Estimated by a model fitted to DFT

Formula; Method; Remark; Ideal work of separation [J/m^2]
Er2O2Se (0001) (P-3m1)/ZnTiO3 (0001) (R-3); ML-r2SCAN+rVV10; -; 1.1
Ru5Si3 (010) (Pbam)/RbHoS2 (0001) (R-3m); ML-r2SCAN+rVV10; this method failed a lab check: work of separation; 0.4
Cu (100) (Fm-3m)/FeB (110) (Pnma); ML-r2SCAN+rVV10; -; 3
Ta2O5 (111) covered by TiAl (101); ML-r2SCAN+rVV10; this method failed a lab check: a work of adhesion's change between two substrates; 1.8
TaN (11-20) (P-6m2)/TiAl (001) (P4/mmm); ML-r2SCAN+rVV10; -; 4.9
MoSi2 (001) (I4/mmm)/LaNi2 (111) (Fd-3m); ML-r2SCAN+rVV10; -; 3
Mo5Si3 (100) (I4/mcm)/Ta4N5 (001) (I4/m); ML-r2SCAN+rVV10; -; 3
polar orthorhombic hafnia-type HfO2 (110) covered by NiAl (110); ML-r2SCAN+rVV10; this method failed a lab check: a work of adhesion's change between two substrates; 1.7
MgPd (100) (Pm-3m)/HoTe (100) (Fm-3m); ML-r2SCAN+rVV10; -; 2.1
Pm-3m NbIr3(100) on P63/mmc TaS2(0001); ML-r2SCAN+rVV10; -; 2.9
P-4m2 CdZnTe2(001) [zincblende (100)] on R3m GeTe(11-20); ML-r2SCAN+rVV10; -; 0.4
LaNi2 (110) (Fd-3m)/Ba3SiO5 (112) (I4/mcm); ML-r2SCAN+rVV10; this method failed a lab check: work of separation; 1.5
Hf3Ge2 (110) (P4/mbm)/SrF2 (111) (Fm-3m); ML-r2SCAN+rVV10; this method failed a lab check: work of separation; 1
CoGa (110) (Pm-3m)/AlInN2 (100) (Pmc21) [wurtzite (11-20)]; ML-r2SCAN+rVV10; this method failed a lab check: work of separation; 1.7
Ti6O (0001) (P-31c)/GeF2 (101) (P212121); ML-r2SCAN+rVV10; this method failed a lab check: work of separation; 3.4
Hf (10-10) (P63/mmc)/LiTl (110) (Pm-3m); ML-r2SCAN+rVV10; -; 2.1
F-43m TmNiSb(110) on F-43m InAs(110); ML-r2SCAN+rVV10; -; 1.9
Pm-3m SrTiO3(110) on Fm-3m LaN(100); ML-r2SCAN+rVV10; -; 0.9
P212121 Ag2GeO3(001) on Pnma SnSe(100); ML-r2SCAN+rVV10; -; 1.1
R-3m MoB2(10-14) on I41md NbP(001); ML-r2SCAN+rVV10; -; 3.8
Pt(001) on Ti2N(110) (anti-rutile structure); ML-r2SCAN+rVV10; this method has passed no lab check, and failed one on pairs that react; 5.2
Dy (0001) (P63/mmc)/Ta3S2 (010) (Aem2); ML-r2SCAN+rVV10; -; 2.1
Hf (10-11) (P63/mmc)/NbSe2 (0001) (P63/mmc); ML-r2SCAN+rVV10; -; 3
ThN (100) (Fm-3m)/Sn (101) (I41/amd); ML-r2SCAN+rVV10; -; 1.7
Pnnm NiSb2(010) on I-42m Zr3GeO8(101); ML-r2SCAN+rVV10; this method failed a lab check: work of separation; 0.7
YPt2 (110) (Fd-3m)/Ta (100) (Im-3m); ML-r2SCAN+rVV10; -; 4.4
ZrIr3 (111) (Pm-3m)/Ni2B (110) (I4/mcm); ML-r2SCAN+rVV10; -; 4.4
Hf3Al3C5 (0001) (P63/mmc)/Si (111) (Fd-3m); ML-r2SCAN+rVV10; this method failed a lab check: work of separation; 3
In (101) (I4/mmm)/RbSmSe2 (0001) (R-3m); ML-r2SCAN+rVV10; this method failed a lab check: work of separation; 0.3
Ru (0001) (P63/mmc)/Ag (100) (Fm-3m); ML-r2SCAN+rVV10; -; 3
YGe (010) (Cmcm)/Ge (110) (Fd-3m); ML-r2SCAN+rVV10; this method failed a lab check: work of separation; 2
β-gallia-type Ga2O3 (010) covered by Mg (0001); ML-r2SCAN+rVV10; this method failed a lab check: a work of adhesion's change between two substrates; 2.5